Output of a DFT surrogate for possibly hypothetical materials (not first-principles results)

Calculations on the C40H34N4 (001) surface (P-1, No. 2) with ML-r2SCAN+rVV10 yield an E_vac − E_VBM of 4.51 eV. Calculations on the Ga3 Hg2 Li1 S7 (110) surface (Pmn21, No. 31) with ML-r2SCAN+rVV10 yield an E_vac − E_VBM of 6.23 eV. Calculations on the Cu1 Pd1 Rb1 Se5 (11-1) surface (P21/m, No. 11) with ML-DFT-r2SCAN yield an E_vac − E_VBM of 4.40 eV. Calculations on the Si1 Te2 (101) surface (I41/acd, No. 142) with ML-DFT-r2SCAN yield an E_vac − E_VBM of 5.38 eV. Calculations on the (010) surface of NaAlSeS (Cc) with ML-r2SCAN+rVV10 yield an E_vac − E_VBM of 5.77 eV. Calculations on the Fe5 Mg1 O9 (111) surface (P-1, No. 2) with ML-r2SCAN+U yield an E_vac − E_VBM of 6.07 eV. Calculations on the (101) surface of Pb2PtPuO6 (C2/m) with ML-DFT-r2SCAN yield an E_vac − E_VBM of 5.09 eV. Calculations on the Al1 Nd1 O3 (111) surface (Pm-3m, No. 221) with ML-DFT-r2SCAN (remark: 4f levels left out) yield an E_vac − E_VBM of 6.23 eV. With ML-DFT-r2SCAN, we obtain for the Co1 F6 Li1 Tl2 (111) surface (Fm-3m, No. 225) an E_vac − E_VBM of 6.08 eV. With ML-r2SCAN+rVV10, we obtain for the Ba1 Mo1 O4 (114) surface (I41/a, No. 88) an E_vac − E_VBM of 7.05 eV. With ML-DFT-r2SCAN, we obtain for the Cs3 Ni1 O6 (11-20) surface (R-3, No. 148) an E_vac − E_VBM of 3.63 eV. With ML-r2SCAN+rVV10, we obtain for the Au2 Ba1 Ge1 S4 (011) surface (C2221, No. 20) an E_vac − E_VBM of 5.83 eV. Calculations on the (21-1) surface of Lu2Te4O11 (C2/c) with ML-DFT-r2SCAN yield an E_vac − E_VBM of 6.19 eV. Calculations on the (001) surface of Cu2BeSnS4 (I-42m) with ML-r2SCAN+rVV10 yield an E_vac − E_VBM of 4.87 eV. With ML-DFT-r2SCAN, we obtain for the (0001) surface of Tl6SeO12 (R-3) an E_vac − E_VBM of 7.05 eV. Calculations on the Cl4 Rb2 Zn1 (001) surface (Pnma, No. 62) with ML-r2SCAN+rVV10 yield an E_vac − E_VBM of 6.62 eV. Calculations on the (11-1) surface of ThO2 (P21/c) with ML-r2SCAN+rVV10 yield an E_vac − E_VBM of 5.89 eV. Calculations on the Cu1 Lu2 O4 (001) surface (Cmce, No. 64) with ML-DFT-r2SCAN yield an E_vac − E_VBM of 5.71 eV. Calculations on the (107) surface of RaSb2Si2F4 (I4/mmm) with ML-DFT-r2SCAN yield an E_vac − E_VBM of 4.33 eV. Calculations on the Ge1 O2 Sr1 (023) surface (Cmcm, No. 63) with ML-DFT-r2SCAN yield an E_vac − E_VBM of 3.77 eV. With ML-DFT-r2SCAN, we obtain for the Hf1 In1 Ir1 O6 (110) surface (P42nm, No. 102) an E_vac − E_VBM of 6.17 eV. With ML-DFT-r2SCAN, we obtain for the B3 Cs1 Mg4 N6 (010) surface (Immm, No. 71) an E_vac − E_VBM of 3.24 eV. With ML-r2SCAN+rVV10, we obtain for the Bi6 Ca13 F20 Zn6 (011) surface (Cmcm, No. 63) an E_vac − E_VBM of 3.59 eV. With ML-DFT-r2SCAN, we obtain for the Cd1 Co2 F6 (0001) surface (P-31m, No. 162) an E_vac − E_VBM of 5.40 eV. With ML-DFT-r2SCAN, we obtain for the (100) surface of Tl2Ge4O9 (C2/m) an E_vac − E_VBM of 5.92 eV. Calculations on the Ir2 S4 Zn1 (10-1) surface (C2/m, No. 12) with ML-r2SCAN+rVV10 yield an E_vac − E_VBM of 5.16 eV. Calculations on the (010) surface of AgZnAlTe3 (Cm) with ML-DFT-r2SCAN yield an E_vac − E_VBM of 5.36 eV. With ML-r2SCAN+rVV10, we obtain for the Li3 S2 Sb1 Te2 (010) surface (Pmn21, No. 31) an E_vac − E_VBM of 5.71 eV. Calculations on the Be3 Mg1 S4 (01-18) surface (R3m, No. 160) with ML-DFT-r2SCAN yield an E_vac − E_VBM of 6.13 eV. With ML-DFT-r2SCAN, we obtain for the Al1 La1 N2 (010) surface (P21/c, No. 14) an E_vac − E_VBM of 3.07 eV. Calculations on the Cs2 In3 Mg4 N12 P3 (010) surface (P-1, No. 2) with ML-r2SCAN+rVV10 yield an E_vac − E_VBM of 2.69 eV. Calculations on the Lu2 Mo1 O7 Rb2 (100) surface (Pnma, No. 62) with ML-DFT-r2SCAN yield an E_vac − E_VBM of 3.47 eV.